A fitted model's guesses for materials that may not exist

According to ML-DFT (r2SCAN), C1 Co2 Hf2 N3 Sc1 [#160] has a predicted band gap of 0.00 eV.
According to ML-DFT (r2SCAN), Pt14 Se4 Tm1 Y1 [#139] (remark: 4f levels left out) has a predicted band gap of 0.00 eV.
At the ML-r²SCAN+U level, Ba1 Cs6 K2 O9 Ti2 [#2] shows a predicted band gap of 3.18 eV.
At the ML-DFT (r2SCAN) level, Ca1 Cu5 Si2 [#71] shows a predicted band gap of 0.00 eV.